Machine-learning estimates, not calculations

Crystal	Method	Remark	W_sep [J/m^2]
SrHg(110) on Al(110)	estimated r²SCAN+rVV10	-	1.74
Ti₈C₅(01-12) on Na(100)	estimated r²SCAN+rVV10	-	0.85
Pm-3m TmIn3(100) on Fm-3m CaF2(111)	estimated r²SCAN+rVV10	this method failed a lab check: work of separation	0.66
Nb(110) on Cu₃Au(110)	estimated r²SCAN+rVV10	-	3.79
Pm-3m CoAl(110) on Pnnm InS(010)	estimated r²SCAN+rVV10	this method failed a lab check: work of separation	2.08
Pnma CoB(210) on Fm-3m CoSi2(110)	estimated r²SCAN+rVV10	-	4.15
Al(100) on Ni₃Sn₄(100)	estimated r²SCAN+rVV10	-	2.84
Yb(100) on GaSb(110)	estimated r²SCAN+rVV10	this method failed a lab check: work of separation	1.65
GaP(110) on Bi₂Al₄O₉(010)	estimated r²SCAN+rVV10	-	0.51
MoSi₂(110) on NbB(010)	estimated r²SCAN+rVV10	-	4.59
Nb(111) on NbIr(110)	estimated r²SCAN+rVV10	-	4.96
P212121 BaGeO3(001) on C2/c CaAl4O7(100)	estimated r²SCAN+rVV10	-	1
Zn₂SnO₄(001) [spinel (100)] on monoclinic Ga₂O₃(100)	estimated r²SCAN+rVV10	-	2.25
Ca(001) deposited on Li₂CO₃(001) (zabuyelite type)	estimated r²SCAN+rVV10	this method failed a lab check: a work of adhesion's change between two substrates	0.62
P4/mmm FePd(101) on R-3c Al2O3(0001)	estimated r²SCAN+rVV10	this method failed a lab check: work of separation	1.52
Re(0001) on Ni₃S₂(10-11)	estimated r²SCAN+rVV10	-	2.92
SrIn₂O₄(001) on La₂SiO₅(100)	estimated r²SCAN+rVV10	-	1.27
TiAl₃(001) on GeSe(100)	estimated r²SCAN+rVV10	this method failed a lab check: work of separation	1.56
CuTe(001) on MoP₂(010)	estimated r²SCAN+rVV10	-	0.34
Rh(110) on Sr₂GeSe₄(010)	estimated r²SCAN+rVV10	this method failed a lab check: work of separation	1.57
Ta₂C(0001) on Co₂Si(101)	estimated r²SCAN+rVV10	-	5.82
Fm-3m Au(111) on I4/mcm Zr2Ni(211)	estimated r²SCAN+rVV10	-	3.99
Sb(0001) deposited on BaF₂(111) (fluorite type)	estimated r²SCAN+rVV10	this method failed a lab check: a work of adhesion's change between two substrates	0.23
I4/mcm Mo5Si3(110) on C2/c LuNbO4(010)	estimated r²SCAN+rVV10	this method failed a lab check: work of separation	1.26